Approximate values from a learned model for materials that may not exist

[an ML model of a learned potential] amorphous germanium-selenium-sulfur (10 at.% Ge, 15 at.% Se and 75 at.% S): density = 2.43 g/cm³
[ML-r²SCAN] PdAg5Au6 (space group C2/m): energy of formation = -0.08 eV/atom
[ML-DD-RSH-CAM] Lu₅GaS₉ (space group P-1, #2), zirconium substituting for lutetium (remark: further charges may be stable): transition level above valence band (+1/0) = 2.63 eV
[ML-HSE06] In4AsP3 (space group Amm2), (110) surface, from the bulk band edges: ionization energy = 5.46 eV
[ML-r²SCAN] Li3GaAs2 (space group Ibam), at 300 K: isotopically pure lattice thermal conductivity = 2.28 W/(m K)
[ML-HSE06] HgZn₅Se₃S₃ (space group P-1, #2), (110)-oriented surface, from the bulk band edges: ionization energy = 6.29 eV
[ML-r²SCAN] Pb₃SbO₈ (space group Immm, #71): energy of formation = -1.17 eV/atom
[ML-HSE06+SOC] GaSb/In0.125Ga0.875As0.0625Sb0.9375 on InAs0.0625P0.9375(110) (remark: this method failed a lab check): hole barrier from the first layer into the second = -0.01 eV
[an ML model of the study of adsorption in HSE06+D4 (starting from r2SCAN+rVV10's structures)] TmHf₃In₂B₆Ru₂ (space group I4/mmm, #139), (001)-oriented surface: adsorption energy of S by HSE06+D4 = -1.00 eV
[ML-r²SCAN] Si3WN6 (space group Ia-3), (111) surface: surface energy = 1.37 J/m2
[ML-r2SCAN+rVV10] PF₃ (phosphorus trifluoride) (space group Cmc2₁, #36), (010)-oriented surface: surface energy = 0.08 J/m2
[ML-r2SCAN+rVV10] Al-terminated 211 MAX-type V₂AlC(0001) covered by Ta(110) (remark: this method failed a lab check): work of separation = 4.32 J/m²